{"compound": "two-layer VIrTe₄ slab", "method": "ML-r²SCAN+rVV10", "remark": "this method failed a lab check", "ideal work of separation [J m⁻²]": 0.413}
{"compound": "NaSc₄N₃", "space_group": "R-3m", "method": "ML-r²SCAN", "remark": "without LO-TO splitting", "highest optical phonon frequency at Γ [cm^-1]": 552}
{"compound": "AcGdO₂ (10-14)", "space_group": "R-3m", "method": "an ML model of the study of adsorption in HSE06 (starting from r²SCAN's structures)", "HSE06 adsorption energy of OH [eV]": -2.06}
{"compound": "Li₂CuCl₃ (101)", "space_group": "Imm2", "method": "ML-r²SCAN", "surface energy per unit area [J m⁻²]": 0.23}
{"compound": "Al(111) deposited on N-terminated Ta₂N(0001)", "method": "ML-r²SCAN+rVV10", "remark": "this method failed a lab check", "work of separation W_sep [J m⁻²]": 2.17}
{"compound": "InBeCd₄O₄(BO₃)₂", "space_group": "Pnma", "method": "ML-r²SCAN", "bulk elastic modulus [GPa]": 137}
{"compound": "TlBO₂", "space_group": "Cc", "system": "As_O", "method": "an ML model of the study of a defect (r²SCAN, against HSE06's band edges, with one trapped carrier's self-interaction removed)", "remark": "further charges may be stable", "defect formation energy for a midgap Fermi level, minimized over the allowed atomic chemical potentials [eV]": 2.69}
{"compound": "Si₅O₄N₄", "space_group": "Pmc2₁", "method": "ML-HSE06", "estimated energy band gap [eV]": 6.45}